Approximate values from a learned model for real and hypothetical materials:

Compound  Theory  Remark  Result
KLaO2 (0001)/rhombohedral gallium oxide (01-12) interface  ML-r2SCAN+rVV10 with HSE06 band edges  -  valence offset (film less substrate) 3.79 eV
yttrium hexaboride (111)/HgCdTe2 (001) [zincblende (100)] Schottky contact  ML-r2SCAN+rVV10 with HSE06 band edges  this method failed a lab check  electron barrier -0.33 eV